Estimated by a model fitted to DFT

Task: estimate the surrogate hybrid DFT (HSE06) result for a magnesium-for-carbon substitution adjacent to a gold-for-carbon substitution in 4H-SiC (remark: shallow levels aren't counted).
Answer: E(2−/3−) - E_VBM 2.66 eV

Q: What does ML-hybrid DFT (HSE06) give for interstitial vanadium adjacent to a magnesium-for-hafnium substitution in hafnon (HfSiO₄)?
A: The binding energy of the complex ((Mg_Hf-vanadiumᵢ)[1+] from Mg_Hf[2−] + vanadiumᵢ[3+], positive means attraction) is 3.51 eV.

Task: estimate the ML-estimated hybrid DFT (HSE06) result for a rhenium-for-molybdenum substitution adjacent to an iodine-for-sulfur substitution in molybdenite (MoS₂) (No. 194) (remark: shallow levels aren't counted).
Answer: E(1+/0) - E_VBM 1.31 eV

Q: What does ML-estimated hybrid DFT (HSE06) give for interstitial chromium adjacent to a tungsten monovacancy in 2H-WSe₂?
A: The binding energy of the complex (neutral pair from neutral constituents, positive means attraction) is 3.49 eV.

Task: estimate the ML-hybrid DFT (HSE06) result for an oxygen monovacancy adjacent to a molybdenum-for-beryllium substitution in wurtzite BeO.
Answer: binding energy of the complex ((Mo_Be-V_O)[1+] from Mo_Be[1+] + V_O[0], positive means attraction) 2.64 eV

Task: estimate the ML-predicted hybrid DFT (HSE06) result for interstitial carbon adjacent to an oxygen-for-sulfur substitution in zinc-blende ZnS (remark: shallow levels aren't counted).
Answer: E(1+/0) - E_VBM 1.24 eV

Q: What does estimated hybrid DFT (HSE06) give for oxygen on a lattice site adjacent to nitrogen on a lattice site in cubic diamond (C)?
A: The binding energy of the complex ((N_C-O_C)[1−] from N_C[0] + O_C[1−], positive means attraction) is 4.43 eV.

Q: What does ML-predicted DFT (r2SCAN) give for vacancy-assisted diffusion of substitutional silicon on nitrogen sites in rock-salt ZrN (No. 225)?
A: The migration barrier is 4.02 eV.

Q: What does ML-estimated hybrid DFT (HSE06) give for C on O's site next to Sn on Ce's site in ceria (CeO2) (Fm-3m) (remark: shallow levels aren't counted)?
A: The E_CBM - E(4+/2+) is 1.3 eV.

Task: estimate the ML-estimated hybrid DFT (HSE06) result for interstitial oxygen adjacent to silver on a lattice site in diamond cubic Si (No. 227).
Answer: binding energy of the complex ((Ag_Si-Oᵢ)[1+] from Ag_Si[1+] + Oᵢ[0], positive means attraction) 0.64 eV

Task: estimate the ML-predicted hybrid DFT (HSE06) result for interstitial H next to interstitial N in cubic Sc2O3 (Ia-3) (remark: shallow levels aren't counted).
Answer: E(0/1−) - E_VBM 3.79 eV

Task: estimate the surrogate DFT (r2SCAN) result for vacancy-assisted diffusion of substitutional oxygen on titanium sites in rock-salt TiN (No. 225).
Answer: migration barrier 4.02 eV

Task: estimate the estimated hybrid DFT (HSE06) result for a strontium-for-zirconium substitution adjacent to a tin-for-zirconium substitution in baddeleyite (ZrO₂).
Answer: binding energy of the complex (neutral pair from neutral constituents, positive means attraction) 0.52 eV

Task: estimate the ML-hybrid DFT (HSE06) result for interstitial manganese adjacent to a tin-for-silicon substitution in beta-Si₃N₄ (remark: shallow levels aren't counted).
Answer: E_CBM - E(3+/2+) 5.69 eV

Q: What does estimated hybrid DFT (HSE06) give for interstitial manganese adjacent to a lanthanum self-interstitial in rhombohedral perovskite AlLaO₃?
A: The binding energy of the complex ((Laᵢ-Mnᵢ)[0] from Laᵢ[1+] + Mnᵢ[1−], positive means attraction) is 0.96 eV.

Q: What does ML-estimated hybrid DFT (HSE06) give for a potassium-for-aluminum substitution adjacent to a fluorine-for-oxygen substitution in α-Al₂O₃?
A: The binding energy of the complex ((F_O-K_Al)[2+] from F_O[1+] + K_Al[1+], positive means attraction) is 0.77 eV.

Task: estimate the ML-predicted hybrid DFT (HSE06) result for a hafnium monovacancy adjacent to a lanthanum-for-hafnium substitution in polar orthorhombic HfO₂ (No. 29) (remark: shallow levels aren't counted).
Answer: E_CBM - E(1−/2−) 4.11 eV

Q: What does ML-hybrid DFT (HSE06) give for Te on P's site next to Ti on Ga's site in zinc-blende GaP (F-43m)?
A: The binding energy of the complex ((Te_P-Ti_Ga)[2+] from Te_P[1+] + Ti_Ga[1+], positive means attraction) is -0.25 eV.

Task: estimate the estimated hybrid DFT (HSE06) result for an yttrium monovacancy adjacent to a tin-for-yttrium substitution in cubic Y₂O₃ (remark: shallow levels aren't counted).
Answer: E(2+/1+) - E_VBM 0.66 eV

Q: What does ML-predicted hybrid DFT (HSE06) give for Ge on Ga's site next to interstitial K in wurtzite GaN (P63mc)?
A: The binding energy of the complex (neutral pair from neutral constituents, positive means attraction) is -0.34 eV.

Q: What does estimated hybrid DFT (HSE06) give for Re on B's site next to interstitial N in cubic BAs (F-43m)?
A: The binding energy of the complex ((Re_B-Nᵢ)[0] from Re_B[1+] + Nᵢ[1−], positive means attraction) is 1.27 eV.

Q: What does ML-estimated hybrid DFT (HSE06) give for Mg on Al's site next to Sn on Al's site in wurtzite AlN (P63mc)?
A: The binding energy of the complex ((Mg_Al-Sn_Al)[0] from Mg_Al[1−] + Sn_Al[1+], positive means attraction) is 0.56 eV.

Task: estimate the estimated DFT (r2SCAN) result for vacancy-assisted diffusion of substitutional gold on titanium sites in C54 TiSi₂ (No. 70).
Answer: migration barrier 4.57 eV

Q: What does ML-DFT (r2SCAN) give for Sᵢ migration in α-quartz SiO₂ (No. 154) (doubly positive)?
A: The migration barrier is 0.91 eV.

Task: estimate the surrogate hybrid DFT (HSE06) result for interstitial Cl next to interstitial Fe in zinc-blende GaAs (F-43m).
Answer: binding energy of the complex ((Clᵢ-Feᵢ)[1+] from Clᵢ[0] + Feᵢ[1+], positive means attraction) 0.56 eV

Task: estimate the ML-predicted DFT (r2SCAN) result for vacancy-assisted diffusion of substitutional chromium on copper sites in fcc Cu (No. 225).
Answer: migration barrier 0.76 eV

Task: estimate the surrogate hybrid DFT (HSE06) result for Zn on La's site next to interstitial C in hexagonal La2O3 (P-3m1).
Answer: binding energy of the complex ((Zn_La-Cᵢ)[3−] from Zn_La[1−] + Cᵢ[2−], positive means attraction) 0.73 eV

Q: What does surrogate hybrid DFT (HSE06) give for C on Cd's site next to interstitial Cl in zinc-blende CdTe (F-43m) (remark: shallow levels aren't counted)?
A: The E(1+/1−) - E_VBM is 1.17 eV.

Q: What does ML-hybrid DFT (HSE06) give for interstitial vanadium adjacent to a germanium-for-zinc substitution in ZnGaInO₄ (No. 10) (ordered alloy phase) (remark: shallow levels aren't counted)?
A: The E(2+/1+) - E_VBM is 2.8 eV.

Task: estimate the ML-estimated hybrid DFT (HSE06) result for Be on Ga's site next to P on O's site in beta-Ga2O3 (C2/m) (remark: shallow levels aren't counted).
Answer: E(1−/2−) - E_VBM 3.39 eV

Task: estimate the estimated hybrid DFT (HSE06) result for a silicon monovacancy adjacent to a tantalum-for-silicon substitution in sinoite (Si₂N₂O) (remark: shallow levels aren't counted).
Answer: E(1−/2−) - E_VBM 3.47 eV

Q: What does estimated hybrid DFT (HSE06) give for Sb on Zn's site next to interstitial Li in wurtzite ZnO (P63mc) (remark: shallow levels aren't counted)?
A: The E_CBM - E(2+/1+) is 0.15 eV.